Within ML-r2SCAN, V₂RhB [P3̄] is found to have a Debye temperature of 551 K.
HfMoSb [Imma] was studied in ML-r2SCAN, where its Debye temperature equals 303 K.
Sr₂Zr₂GaRh₄Au₃ [C2/m] was studied in ML-r2SCAN, where its Debye temperature equals 229 K.
Within ML-r2SCAN+U, FeSnGaO₆ [P3̄1c] is found to have a Debye temperature of 627 K.
Within ML-r2SCAN, YHfLiP2 [I-4m2] is found to have a Debye temperature of 388 K.
Within ML-r2SCAN, La₂Pt₃NiGa₄ [P4̄m2] is found to have a Debye temperature of 165 K.
Bi₃O₄Br [C2/c] was studied in ML-r2SCAN, where its Debye temperature equals 189 K.
K₂BaMg₃Al₆In₃ [I4̄m2] was studied in ML-r2SCAN, where its Debye temperature equals 308 K.
Within ML-r2SCAN, SrNi4ZnY2 [R-3m] is found to have a Debye temperature of 245 K.
Ba₃Li₂Ca₂Mn₃Rh [P2₁/m] was studied in ML-r2SCAN, where its Debye temperature equals 167 K.
Pt2Bi5 [C2/c] was studied in ML-r2SCAN, where its Debye temperature equals 133 K.
Within ML-r2SCAN, YMg₄Si₃ [P4/mmm] is found to have a Debye temperature of 488 K.